Neural-network predictions for known or invented materials (not calculations)

Sc4CSe (C2/c)
functional: ML-DFT (r2SCAN)
shear modulus G: 40.0 GPa

orthorhombic Ti<sub>3</sub>NbB<sub>4</sub> (Amm2)
functional: ML-DFT (r2SCAN)
shear modulus G: 197 GPa